Estimates, from a fitted model

compound | ML-estimated fundamental gap [eV]
OPrS$_2$Y is 2.65
Cu$_2$Sn$_{0.6}$Si$_{0.4}$S$_3$ is 1.41
O$_{11}$Ta$_2$Tl$_4$ is 2.41
Ba$_2$As$_{1.81}$Sb$_{0.19}$S$_5$ is 2.09
BRuO3 is 1.67
Cs$_3$Bi$_{1.89}$Sb$_{0.11}$Br$_9$ is 2.58
Li$_4$Se$_{0.92}$S$_{0.08}$O$_5$ is 4.90
CsB3Zn6Cd2O13 is 2.65
Gd4S3O4 (Amm2) is 2.59
Cd$_{0.99}$Bi$_{0.01}$O is 2.47
Gd$_{2.9}$Pb$_{0.1}$Fe$_5$O$_{12}$ is 2.07
K$_{0.05}$Ni$_{0.95}$O is 3.73
K2HVCl6 is 2.52
Sn$_{0.95}$Mo$_{0.05}$O is 1.31
LiZn$_{0.4}$Cd$_{0.6}$As is 0.92
AgAs0.92In0.08Se2 is 1.22
Zn0.84Ca0.16O is 3.51
AsNaS$_5$Sn is 2.18
BKSe$_2$ is 2.76
Na$_4$S$_{14}$Zr$_3$ is 2.37
Gd4GeTe7 (P-3m1) is 0.65
holmium iron chromium oxide (HoFe0.71Cr0.29O3) is 1.92
GdHgNaS$_3$ is 2.85
BaK$_2$Se$_4$Sn (I$\bar{4}$2m) is 2.54